Values estimated by a neural network for known or invented materials:

When strontium fluorobromide (P4/nmm) is calculated with ML-r2SCAN, the direction-averaged phonon thermal conductivity of the isotopically pure crystal at 300 K from the Boltzmann transport equation with r2SCAN is 2.58 W/mK.